ML-r2SCAN gives Ni4Co3Ir2 [C2/m] a μ_0M of 1.15 T.